Estimated by a model fitted to DFT

lanthanum copper oxyselenide (100) [P4/nmm] on top of gold(I) bromide (001) [P4_2/ncm]; estimated r²SCAN+rVV10; work of separation: 0.41 J/m²
Co2FeAl(110) [Fm-3m] on top of SmSF(001) [P4/nmm]; estimated r²SCAN+rVV10 (remark: this method failed a lab check: work of separation); work of separation: 1.64 J/m²
P6/mmm ScB2(10-11) on F-43m NbFeSb(100); estimated r²SCAN+rVV10 (remark: this method failed a lab check: work of separation); work of separation: 2.7 J/m²
platinum diselenide (0001) [P-3m1] on top of copper gallium sulfide (101) [I-42d]; estimated r²SCAN+rVV10 (remark: this method failed a lab check: work of separation); work of separation: 0.35 J/m²
Nb3Te(110) [Pm-3n] on top of sodium sulfide (110) [Fm-3m]; estimated r²SCAN+rVV10 (remark: this method failed a lab check: work of separation); work of separation: 1.33 J/m²
nickel antimonide (0001) [P6_3/mmc] on top of Cs2Se3(110) [Cmc2_1]; estimated r²SCAN+rVV10 (remark: this method failed a lab check: work of separation); work of separation: 1.21 J/m²
Cmcm ZrSi2(010) on Pnma Pt3Ge2(101); estimated r²SCAN+rVV10; work of separation: 2.94 J/m²
holmium monosulfide (100) [Fm-3m] on top of thallium chloride (100) [Pm-3m]; estimated r²SCAN+rVV10 (remark: this method failed a lab check: work of separation); work of separation: 0.54 J/m²
nickel nitride (10-11) [P6_322] on top of germanium telluride (11-20) [R3m]; estimated r²SCAN+rVV10 (remark: this method failed a lab check: work of separation); work of separation: 2.67 J/m²
vanadium nitride (100) [Fm-3m] on top of lutetium nitride (100) [Fm-3m]; estimated r²SCAN+rVV10 (remark: this method failed a lab check: work of separation); work of separation: 1.92 J/m²
copper(110) [Fm-3m] on top of YIr2(110) [Fd-3m]; estimated r²SCAN+rVV10; work of separation: 3.61 J/m²
strontium peroxide (001) [I4/mmm] on top of calcium hydride iodide (001) [P4/nmm]; estimated r²SCAN+rVV10; work of separation: 0.22 J/m²